Machine-learning estimates, not calculations

ML-predicted r2SCAN+rVV10 run on I-42d CuPN2(101) on P-3m1 CaMg2Sb2(10-11) finished: work of separation = 1.79 J/m²
ML-predicted r2SCAN+rVV10 run on Pmmn Cu3Sn(001) on I4/m Nb5Se4(110) finished: work of separation = 1.15 J/m²
ML-predicted r2SCAN+rVV10 run on Pb(111) on Ca-ended CaZrO3(010) (orthorhombic perovskite structure) (remark: this method failed a lab check: a work of adhesion's change between two substrates) finished: work of separation = 0.56 J/m²
ML-predicted r2SCAN+rVV10 run on Nb4N5(100)/Zr3Al3C5(0001) interface finished: work of separation = 2.23 J/m²
ML-predicted r2SCAN+rVV10 run on ScRh3(100)/Ti5Se4(100) interface finished: work of separation = 2.79 J/m²
ML-predicted r2SCAN+rVV10 run on Nb2AlC(0001)/Pt(110) interface finished: work of separation = 6.02 J/m²
ML-predicted r2SCAN+rVV10 run on LiGa(110)/AgInSe2(101) interface (remark: this method failed a lab check: work of separation) finished: work of separation = 1.21 J/m²
ML-predicted r2SCAN+rVV10 run on PdCoO2(0001)/PbF2(111) interface (remark: this method failed a lab check: work of separation) finished: work of separation = 1.32 J/m²
ML-predicted r2SCAN+rVV10 run on Ti3AlC(100)/SrS(100) interface (remark: this method failed a lab check: work of separation) finished: work of separation = 1.29 J/m²
ML-predicted r2SCAN+rVV10 run on Fddd TiSi2(010) on R3m NiS(02-21) finished: work of separation = 2.39 J/m²
ML-predicted r2SCAN+rVV10 run on Pt2Ge(10-10)/CaMoO4(101) interface (remark: this method failed a lab check: work of separation) finished: work of separation = 0.68 J/m²
ML-predicted r2SCAN+rVV10 run on Ag(111)/KAlF4(001) interface (remark: this method failed a lab check: work of separation) finished: work of separation = 0.17 J/m²
ML-predicted r2SCAN+rVV10 run on LuPd(110)/Pt(110) interface finished: work of separation = 4.76 J/m²
ML-predicted r2SCAN+rVV10 run on Sr3Ti2O7(001)/CaZnF4(001) interface finished: work of separation = 0.97 J/m²
ML-predicted r2SCAN+rVV10 run on VN(100)/RuTe2(100) interface (remark: this method failed a lab check: work of separation) finished: work of separation = 1 J/m²
ML-predicted r2SCAN+rVV10 run on Ti3InN(110)/RuSe2(100) interface (remark: this method failed a lab check: work of separation) finished: work of separation = 3.35 J/m²